Formula, Space group, Case, Theory, Remark, Result
Al2BiB3S3O6, Cm, -, ML-optB86b-vdW, -, predicted band-gap energy 2.07 eV
Al16.6Si11.3Sc9.8O62.3 glass, -, -, an ML model of a learned potential, -, mass density (ρ) 2.89 g cm⁻³
cubic O6PuRa2Sn, Fm-3m, (211) face, an ML model of the study of adsorption in HSE06+D4 (starting from r²SCAN's structures), -, adsorption energy ΔE_S calculated with HSE06+D4 -0.53 eV
4H SiC(11-20) covered by tetragonal NbP(103), -, -, ML-r²SCAN+rVV10 with HSE06 band edges, this method failed a lab check, Schottky barrier height for electrons 1.41 eV
Zr5Si3/ZnSe(110) metal-semiconductor junction, -, -, ML-DFT (r2SCAN), -, interfacial energy per unit area (γ_int) 0.13 J/m2
AuRu on top of a-ZrO2, -, -, ML-DFT (r2SCAN), a learned potential made the glass, unrelaxed work of separation 0.64 J/m2
tetragonal CSc4Se3, I4/mmm, (103) face, ML-DFT (r2SCAN), -, r2SCAN-calculated hydrogen adsorption energy ΔE_H -0.53 eV
monoclinic B2CaNi2, C2/c, (110) face, ML-DFT (r2SCAN), -, work function φ 2.44 eV
GeS, Pnma, "(101) surface, from the bulk band edges", ML-r²SCAN+rVV10, -, ionisation energy 5.15 eV
orthorhombic Hf3N4Y, Cmmm, (131) face, ML-DFT (r2SCAN), -, surface energy per unit area 1.54 J/m2
(GeO2)0.947(Sc2O3)0.053 glass, -, -, ML-DFT (r2SCAN), a learned potential made the glass, energy of formation (E_form) -2.21 eV atom⁻¹
monoclinic P2PtS6, C2, -, ML-r²SCAN+rVV10, -, heat of formation -0.29 eV atom⁻¹
Ni6Te22Ir4W, P63/mmc, "neutral Te vacancy, Te-rich", ML-DFT (r2SCAN), -, defect formation energy 1.45 eV
rhombohedral As4GeP6Pt4, R3m, -, ML-DFT (r2SCAN), -, predicted band-gap energy 0.00 eV
triclinic NbO3Sr, P-1, -, ML-hybrid DFT (HSE06), -, predicted band-gap energy 1.23 eV
InAsP (56.25% P)/Hg0.0625Cd0.9375S0.125Se0.5625Te0.3125 grown on GaSb(110), -, -, ML-HSE06 with spin–orbit coupling, this method failed a lab check, conduction band lineup (Hg0.0625Cd0.9375S0.125Se0.5625Te0.3125 measured from InAs0.4375P0.5625) 0.27 eV
tetragonal AlGe2Hf5, I4/mcm, -, ML-DFT (r2SCAN), -, G 73 GPa
4H-SiC covered by a-B0.6Nb0.4O1.9, -, -, ML-r²SCAN with hybrid band edges, a learned potential made the glass; this method failed a lab check, electron tunneling barrier 0.43 eV
monoclinic CH5MnO4S, P2_1/c, -, ML-r²SCAN+rVV10 and HSE06, -, static dielectric constant κ 5.44
hexagonal Ga2Pd3Sc, P6_3/mmc, -, ML-DFT (r2SCAN), -, Drude plasma energy ħΩ_p 4.92 eV
ZrHSeF, R3m, -, ML-hybrid DFT (HSE06), -, predicted band-gap energy 2.60 eV
orthorhombic PdPt15S16, Fmmm, -, ML-hybrid DFT (HSE06), -, predicted band-gap energy 1.30 eV
rhombohedral AtLuO14Sn2Ti4, R-3, -, ML-hybrid DFT (HSE06), -, predicted band-gap energy 2.04 eV
tetragonal AgTe2Y, P-42_1m, F substituting for Te, ML-hybrid DFT (HSE06), further charges may be stable, (+/0) donor level above the valence band 1.38 eV